Estimates, from a fitted model

For each compound: ML-estimated a lattice parameter [angstroms]; ML-estimated highest optical phonon frequency [wavenumbers]
Na2SiTeO6 [I41/acd] = 7.30 940
cerium iron silicide (CeFe2Si) [I41/amd, No. 141] = 4.718 370
RbFe(MoS4)2 [P-3] = 7.51 510
lithium rubidium hydride (Li0.02Rb0.98H) [Fm-3m, No. 225] = 7.06 600
Ce4Ni7La6 intermetallic [Im-3m, No. 229] = 7.79 190
C4FeO8Zn [Fd-3m] = 11.01 1700
Mn2Se9Cl6 [I41/a, No. 88] = 9.34 330
holmium aluminum carbide (HoAl2C2) [P4/mbm, No. 127] = 3.629 720
NaHoTe2 [R-3m] = 4.391 160
Hg2Co intermetallic [P4/mmm, No. 123] = 4.200 220
potassium lanthanum titanium sulfide (K2La2Ti3S10) [I4/mmm, No. 139] = 5.362 440
Os0.81Ru0.19 intermetallic [P63/mmc, No. 194] = 2.812 230
strontium sodium arsenide (Sr3NaAs) [P63/mmc, No. 194] = 9.40 150
Br6Na2Te [Fm-3m] = 9.38 210
YNi0.52BiPt0.48 intermetallic [F-43m, No. 216] = 6.60 180
Ta5Ge2Cu [I4/mcm, No. 140] = 7.35 280
AlSb0.9P0.1 [F-43m, No. 216] = 6.58 380
Te3P2 [P-3m1, No. 164] = 4.110 300
K2PdBr0.6Cl3.4 [P4/mmm] = 7.09 330
barium sodium vanadium oxide (BaNa2V4O12) [P4/nbm, No. 125] = 10.05 980
Cu3CoN6O6 [P-31m, No. 162] = 7.57 1600
Mn2.484Ru0.276Fe0.21Pt1.03 [Pm-3m] = 4.050 270
barium nickel arsenide (BaNiAs) [P63/mmc, No. 194] = 4.141 240
ErCr2Ga4 intermetallic [I4/mmm, No. 139] = 6.63 290